Surrogate-model predictions

When hexagonal YB2(10-11) on an orthorhombic Sr2Si(001) substrate is calculated with estimated r²SCAN+rVV10 (remark: this method failed a lab check: work of separation), the separation work is 1.28 J m⁻². When fcc Rh(100) on a stannite Cu2CdGeTe4(001) substrate is calculated with estimated r²SCAN+rVV10 (remark: this method failed a lab check: work of separation), the separation work is 2.83 J m⁻². We ran estimated r²SCAN+rVV10 on Fm-3m Ir(100) on I4/mmm WSi2(001) and found that its separation work is 5.36 J m⁻². We ran estimated r²SCAN+rVV10 on orthorhombic PdSi(101) on a tetragonal AgYTe2(101) substrate (remark: this method failed a lab check: work of separation) and found that its separation work is 1.35 J m⁻². When orthorhombic RuB2(001) on a hexagonal Re(10-10) substrate is calculated with estimated r²SCAN+rVV10, the separation work is 6.34 J m⁻². We ran estimated r²SCAN+rVV10 on orthorhombic perovskite-type LaScO3(100) covered by Be(0001) (remark: this method failed a lab check: a work of adhesion's change between two substrates) and found that its ideal work of separation (W_sep) is 1.36 J m⁻². We ran estimated r²SCAN+rVV10 on AlB2-type YSi2(10-10) on a hexagonal LaCu2(10-10) substrate and found that its separation work is 2.78 J m⁻². We ran estimated r²SCAN+rVV10 on hexagonal WC(10-10) on a tetragonal Zr2Ni(110) substrate and found that its separation work is 4.76 J m⁻². When hexagonal TiB2(10-12) on a TiSi2(010) [Cmcm] substrate is calculated with estimated r²SCAN+rVV10, the separation work is 3.6 J m⁻². When cubic Mo3Si(110) on a cubic ScAl3(110) substrate is calculated with estimated r²SCAN+rVV10, the separation work is 4.53 J m⁻². When tetragonal ZrSiSe(001) on an orthorhombic BiInO3(110) substrate is calculated with estimated r²SCAN+rVV10 (remark: this method failed a lab check: work of separation), the separation work is 0.33 J m⁻². We ran estimated r²SCAN+rVV10 on orthorhombic ZrSi(001) on a wolframite InNbO4(010) substrate (remark: this method failed a lab check: work of separation) and found that its separation work is 1.82 J m⁻². When tetragonal ZnF2(101) on a cubic BAs(111)A substrate is calculated with estimated r²SCAN+rVV10, the separation work is 0.61 J m⁻². We ran estimated r²SCAN+rVV10 on Pm-3m VTc(110) on P3221 SiO2(10-10) (remark: this method failed a lab check: work of separation) and found that its separation work is 3.15 J m⁻². When cubic ZrRu(111) on a rhombohedral Al2O3(0001) substrate is calculated with estimated r²SCAN+rVV10 (remark: this method failed a lab check: work of separation), the separation work is 3.42 J m⁻². We ran estimated r²SCAN+rVV10 on rhombohedral PdCoO2(0001) on a cubic ZrIr3(111) substrate and found that its separation work is 5.45 J m⁻².